compound, theory, remark, result
amorphous Co0.56Si0.44 (mass density 2.484 g cm⁻³), ML-r²SCAN+rVV10, a learned potential made the glass, Young's modulus (Y) 216 GPa
ML MoS2/TaC(100), ML-r²SCAN+rVV10, -, rigid work of separation 0.79 J m-2